Machine-learning estimates for known or invented materials.

Crystal & Symmetry & System & Theory & Remark & Result \\
\hline
Ba2Y2MnZn3S9 & C2 & (210) surface & ML-RPBE & - & DFT-RPBE adsorption energy E_ads of H 0.75 eV \\
Rb₃P₅O₁₄ & P31m, #157 & - & ML-DFT (r2SCAN) & - & ε_∞ 2.31 \\
NaP4N7 & Pnma & - & ML-DFT (r2SCAN) & without LO-TO splitting & highest Γ-point phonon frequency 1382 cm-1 \\
Rh₂PtZn₄ & P6₃/mcm, #193 & neutral Zn monovacancy (VZn), Zn-rich & ML-DFT (r2SCAN) & - & formation enthalpy 1.68 eV \\
Mn₁₀V₆Cu₅Pt₆ & C2, #5 & - & ML-DFT (r2SCAN) & - & E_form -0.36 eV per atom \\
a-Hf₀.₉Zr₀.₁O₂/4H-SiC heterojunction & - & - & ML-r2SCAN with hybrid band edges & a learned potential made the glass; this method failed a lab check & conduction band discontinuity (barrier for electrons) 0.82 eV \\
LaRhGa & P4/nmm & - & ML-r2SCAN+rVV10 & - & E_form -0.83 eV per atom \\
SrPa₂Ge₂Cl₂O₉ & C2/m, #12 & - & ML-DFT (r2SCAN) & - & high-frequency dielectric constant ε_∞ (r2SCAN) 3.60 \\
Ca₅PtAg₄ & P4/mmm, #123 & - & ML-DFT (r2SCAN) & - & free-carrier plasma frequency 5.69 eV \\
Ti₂PdZn₁₆ & P2/m, #10 & - & ML-DFT (r2SCAN) & - & E_form -0.17 eV per atom \\
Sr₄Mg₂Zn₂SO₇ (11-26) & R3, #146 & from the bulk band edges & ML-DFT (r2SCAN) & - & ionization energy 4.35 eV \\
Zn₂ReO₅ (001) & P-1, #2 & - & ML-DFT (r2SCAN) & - & surface energy σ 0.41 J/m^2 \\
LiCdGaS3 & Cc & (10-1) surface, from the bulk band edges & ML-hybrid DFT (HSE06) & - & ionization energy 6.97 eV \\
Mn₃In₃ZrSbO₁₂ & R3, #146 & - & ML-r2SCAN+U & - & estimated band gap E_g 1.43 eV \\
C₈H₁₄O₂N₂ & P-1, #2 & - & ML-DFT (r2SCAN) & - & modulus of elasticity in shear 5.7 GPa \\
MnSi/α-Ga₂O₃(0001) Schottky junction & - & - & ML-r2SCAN with HSE06 band edges & this method failed a lab check & n-SBH 0.56 eV \\
SrNi₄Ti₂ & I4/mcm, #140 & - & ML-DFT-PBEsol & - & E_form -0.29 eV per atom \\
BaZnGe₂Sb₂O₉ & P2₁, #4 & - & ML-DFT (r2SCAN) & - & electron effective mass 1.17 m_e \\
Bi₃UO₆Br₃ & P6₃/m, #176 & at 300 K & ML-DFT (r2SCAN) & - & isotopically pure lattice thermal conductivity 1.18 W/(m K) \\
La₃Sc₂N₅ & P2₁/c, #14 & neutral N monovacancy (VN), N-rich & ML-DFT (r2SCAN) & - & formation enthalpy 2.58 eV \\
Zr₂Fe₃ & Cmcm, #63 & single Fe ↔ Zr site swap, charge: 0 & ML-DFT (r2SCAN) & - & formation energy of a close antisite pair 1.99 eV \\
Ta₂AlC(0001) (P6₃/mmc) deposited on LaAlO₃(110) (Pm-3m) & - & - & ML-r2SCAN+rVV10 & this method failed a lab check & ideal work of separation 2.26 J/m^2 \\
Al₁₂BiSb₃Te₂₄ & I-4m2, #119 & - & ML-r2SCAN+rVV10 & - & E_form -0.41 eV per atom \\
Mo₃B₂(201) (P4/mbm)/CuBr(110) (F-43m) Schottky contact & - & - & ML-r2SCAN+rVV10 with HSE06 band edges & this method failed a lab check & n-SBH 1.01 eV \\
Sn₂PaPuO₈ & Ccc2, #37 & - & ML-DFT (r2SCAN) & - & electron effective mass 9.2 m_e \\
Y₄As₂Te₃ & P-3m1, #164 & Mo-on-As substitution (MoAs) & ML-DD-RSH-CAM & further charges may be stable & donor level (1+/0) above E_v 0.34 eV \\
I4/mcm W5Si3(100) on R-3c FeBO3(0001) & - & - & ML-r2SCAN+rVV10 & this method failed a lab check & ideal work of separation 1.75 J/m^2 \\
Ni₅RuPt₄ & P4/mmm, #123 & - & ML-DFT (r2SCAN) & - & bulk modulus 239 GPa \\
Cu(001) on AlF3(11−20) (rhombohedral trifluoride structure) & - & - & ML-r2SCAN+rVV10 with HSE06 band edges & - & n-SBH 1.65 eV \\
BiGaO3/PbTiO3 on NaTa0.75Sb0.25O3(001) & - & - & an ML model of a dielectric-dependent hybrid + SOC & this method failed a lab check & band offset VBM(BiGaO₃) − VBM(PbTiO₃) -0.30 eV \\
interface of In₀.₁₂₅Al₀.₈₇₅As₀.₀₆₂₅P₀.₉₃₇₅ with Ge₀.₈₇₅Si₀.₁₂₅ (substrate: Si₀.₂₅Ge₀.₇₅(001)) & - & - & ML-HSE06 + SOC & this method failed a lab check & band offset VBM(In₀.₁₂₅Al₀.₈₇₅As₀.₀₆₂₅P₀.₉₃₇₅) − VBM(Si₀.₁₂₅Ge₀.₈₇₅) -1.36 eV \\
Ag(100)/1L WSSe (Se side down) junction & - & - & ML-r2SCAN+rVV10 with HSE06 band edges & this method failed a lab check & n-SBH 0.76 eV \\